Approximate values from a learned model for known or invented materials (not first-principles results):

KCuHfTeSe2 [P21/m] by ML-r2SCAN+rVV10 -> cohesive energy 4.45 eV/atom
AlZnNi3Ca [P2/m, monoclinic] by ML-r2SCAN meta-GGA -> lowest plasma frequency 3.51 eV